# Neural-network predictions for known or invented materials

When Mg2Zn2As3 (C2/m) (at 300 K) is calculated with ML-r²SCAN, the 90% quantile of the κ_L-weighted phonon frequency distribution is 123 cm⁻¹.
We ran ML-r²SCAN on B2 Mg1 Ru5 Ta2 (No. 127) and found that its interband contribution to ε_2 at 5 eV is 13.
We ran ML-r2SCAN+rVV10 on Cu1 F2 O6 Te2 (No. 2) and found that its E_ZPE is 67 meV atom⁻¹.
When CrZn12 (I4/mmm) is calculated with ML-r²SCAN, the widest gap in the phonon density of states is 3 cm⁻¹.
When Fe7 Mg14 Pd1 Rh8 Zr1 (No. 6) is calculated with ML-r²SCAN, the visible light transmittance of a 10 nm film is 24 %.
When Ag1 Li3 Te2 (No. 61) is calculated with ML-r2SCAN shifted to the HSE06 gap, the optical anisotropy Δn in the long-wavelength limit is 0.027.
When C12H13Br3Fe4O (P-1) is calculated with ML-r2SCAN+rVV10 shifted to the HSE06 gap, the predicted energy difference ΔE (absorption onset minus band gap) is 0.04 eV.
We ran ML-r2SCAN+rVV10 shifted to the HSE06 gap on Pb3 S4 Sr1 (No. 139) and found that its optical anisotropy Δn in the long-wavelength limit is 0.09.